| Crystal | Method | Remark | Mass density [g/cc] |
|---|---|---|---|
| a-Se₁₉Si₂₂Te₅₉ | ML-r²SCAN+rVV10 | a learned potential made the glass | 4.55 |
| amorphous Zr78Bi22 oxide | ML-r²SCAN+rVV10 | a learned potential made the glass | 6.28 |
| a-S₇₉Si₂₁ | ML-r²SCAN+rVV10 | a learned potential made the glass | 2.05 |
| a-Hf₀.₅₄Al₀.₃₂Y₀.₁₄OxNy (N/(N+O) = 0.84) | ML-r²SCAN+rVV10 | a learned potential made the glass | 7.60 |